According to ML-HSE06 hybrid DFT, a Zr-on-Bi substitution in rhombohedral BiAt$_{3}$ [R$\bar{3}$] (remark: further charges may be stable) has a transition level above valence band (0/-1) of 2.06 eV.